# Approximate values from a learned model (not calculations)

| compound | symmetry | system | theory | result |
|---|---|---|---|---|
| BaV2O6 | P-31m, no. 162 | (11-20) slab, from the bulk band edges | ML-hybrid DFT (HSE06) | E_vac − E_VBM 7.5 eV |
| BaPb4(AsO4)6 | R-3, no. 148 | - | ML-DFT (r2SCAN) | effective mass of electrons 0.5 mₑ |